Estimates for ideal, clean interfaces

According to ML-predicted r2SCAN+rVV10, P42/mnm IrO2(100) on I4/mcm Ta2Ni(110) has a W_sep of 6.27 J/m2. According to ML-predicted r2SCAN+rVV10, Y(0001) on Ti-ended Ti2AlC(0001) (211 MAX structure) (remark: this method has passed no lab check, and failed one on pairs that react) has a W_sep of 3.05 J/m2. At the ML-predicted r2SCAN+rVV10 level, R-3m SrZrN2(10-14) on Cmmm CdUO4(010) shows a W_sep of 1.17 J/m2. According to ML-predicted r2SCAN+rVV10, Au(111) grown on PdCu3(111) has a W_sep of 2.93 J/m2. According to ML-predicted r2SCAN+rVV10, Pm-3m FeCo(110) on P42/mnm CrO2(100) has a W_sep of 1.9 J/m2. According to ML-predicted r2SCAN+rVV10, BaMg2Sb2(10-11) grown on Cu2CdSnTe4(101) has a W_sep of 0.69 J/m2. At the ML-predicted r2SCAN+rVV10 level, I41/amd Mo2N(101) on P-6m2 WC(11-20) shows a W_sep of 5.46 J/m2. According to ML-predicted r2SCAN+rVV10, R-3m LiPb(01-12) on Pnma YAlO3(100) (remark: this method failed a lab check: work of separation) has a W_sep of 1.32 J/m2. According to ML-predicted r2SCAN+rVV10, MgAu(110) grown on AuBr(001) (remark: this method failed a lab check: work of separation) has a W_sep of 0.44 J/m2. At the ML-predicted r2SCAN+rVV10 level, NbAu2(11-20) grown on Mo(110) shows a W_sep of 4.85 J/m2. At the ML-predicted r2SCAN+rVV10 level, ScPt(111) grown on SrPd2(111) shows a W_sep of 2.3 J/m2. At the ML-predicted r2SCAN+rVV10 level, I4/m Ti4O5(101) on R-3m NaYS2(0001) (remark: this method failed a lab check: work of separation) shows a W_sep of 1.04 J/m2. According to ML-predicted r2SCAN+rVV10, NiAl(110) grown on YbSi2(10-11) has a W_sep of 2.01 J/m2. At the ML-predicted r2SCAN+rVV10 level, Os(0001) on Hf-ended SrHfO3(010) (orthorhombic perovskite structure) (remark: this method failed a lab check: a work of adhesion's change between two substrates) shows a W_sep of 1.65 J/m2. At the ML-predicted r2SCAN+rVV10 level, FeNi(101) grown on Mn2Au(001) shows a W_sep of 3.55 J/m2. According to ML-predicted r2SCAN+rVV10, YGe3(010) grown on Cu2ZnSnS4(001) (remark: this method failed a lab check: work of separation) has a W_sep of 2.67 J/m2.